hexagonal CCsS4Sc (P-62m, #189), (10-10)-oriented surface by ML-r2SCAN+rVV10 -> ionization potential 5.07 eV
MnFe2S4 (Pmn21) by ML-r2SCAN -> electron effective mass 4.5 m_e